a-Sb18Se82 by ML-HSE06 (remark: a learned potential made the glass) → estimated gap without tail states 1.57 eV
a-Si0.88Ta0.07La0.05O1.412N0.398 by ML-r2SCAN (remark: a learned potential made the glass) → estimated gap with tail states 2.90 eV
a-(SiO2)0.765(Y2O3)0.198(Ta2O5)0.037 by ML-r2SCAN (remark: a learned potential made the glass) → estimated gap with tail states 4.43 eV
amorphous Si45Mg29Ta26 oxynitride with 23% N by ML-r2SCAN (remark: a learned potential made the glass) → estimated gap with tail states 2.94 eV
a-Si0.67Sc0.17Ti0.16O1.232N0.456 by ML-HSE06 (remark: a learned potential made the glass) → estimated gap with tail states 3.38 eV
amorphous Si58Al28Y8Ta6 oxide by ML-r2SCAN (remark: a learned potential made the glass) → estimated gap with tail states 4.34 eV
a-Si0.57Ti0.3La0.13O1.336N0.399 by ML-r2SCAN (remark: a learned potential made the glass) → estimated gap with tail states 2.26 eV
a-Sn13Ge43As25Se19 by ML-r2SCAN+D3 (remark: a learned potential made the glass) → estimated gap without tail states 1.24 eV
a-(TiO2)0.667(SiO2)0.275(Al2O3)0.058 by ML-HSE06 (remark: a learned potential made the glass) → estimated gap with tail states 4.12 eV
a-(La2O3)0.227(TiO2)0.417(SiO2)0.356 by ML-HSE06 (remark: a learned potential made the glass) → estimated gap with tail states 4.73 eV
amorphous Y40Ta37As23 oxynitride with 20% N by ML-HSE06 (remark: a learned potential made the glass) → estimated gap with tail states 3.83 eV
a-Ga18Ge17As26Se39 by ML-r2SCAN+D3 (remark: a learned potential made the glass) → estimated gap without tail states 1.55 eV
a-Ga27Sb23Te37S13 by ML-HSE06 (remark: a learned potential made the glass) → estimated gap without tail states 1.62 eV
a-(MgO)0.571(Y2O3)0.143(SiO2)0.286 by ML-r2SCAN (remark: a learned potential made the glass) → estimated gap with tail states 4.17 eV
a-Ge18Si3Se79 by ML-HSE06 (remark: a learned potential made the glass) → estimated gap without tail states 2.40 eV
a-(MgO)0.509(La2O3)0.183(SrO)0.308 by ML-HSE06 (remark: a learned potential made the glass) → estimated gap with tail states 4.41 eV